These calculated values have been blurred a little, so none is exact.

System: a complex of Sr replacing Zr and a missing O atom in monoclinic ZrO<sub>2</sub> (P2<sub>1</sub>/c); functional: approximate r²SCAN; lowest total energy found for defects 3.75 Å apart minus that of the nearest pair in the 0 charge state: 1.08 eV.
Note on a complex of Ca replacing Hf and In replacing Hf in monoclinic HfO<sub>2</sub> (P2<sub>1</sub>/c) (remark: the host may rearrange around Ca_Hf–In_Hf(0); the host may rearrange around Ca_Hf(0)): complex binding energy for neutral defects (positive if bound) with approximate HSE is about 1.04 eV.
At the approximate r2SCAN+rVV10 with HSE06 band edges level, the conduction band offset ΔE<sub>c</sub> (positive if lower in Ca<sub>3</sub>BN<sub>3</sub>) for the LaCuOSe (101) (P4/nmm)/Ca<sub>3</sub>BN<sub>3</sub> (110) (P4/mmm) heterojunction is about 1.37 eV.
We consider Ti<sub>i</sub> diffusion in YF<sub>3</sub> (Pnma, orthorhombic, 4+ charge state), for which the approximate r²SCAN three-dimensional diffusion barrier (upper limit) is 1.93 eV.
In the approximate HSE description of Mg on Ga's site next to Sn on Ga's site in zinc-blende GaAs (F-43m), the complex binding energy for neutral defects (positive if bound) is 1.72 eV.
When a complex of La replacing Hf and the H interstitial in ferroelectric orthorhombic HfO<sub>2</sub> (remark: the host may rearrange around La_Hf–H_i(+2); the host may rearrange around La_Hf(+2)) is treated with approximate HSE, the complex binding energy for Fermi level at the host's own trapped hole's level (positive if bound) is about 0.14 eV.
Approximate HSE06 + SOC predicts the valence band offset ΔE<sub>v</sub> (positive if lower in Al<sub>0.4375</sub>Ga<sub>0.5625</sub>As) for the Ge/Ga<sub>0.5625</sub>Al<sub>0.4375</sub>As heterojunction, (110) orientation, at the in-plane lattice constant of GaAs to be 1.0 eV.
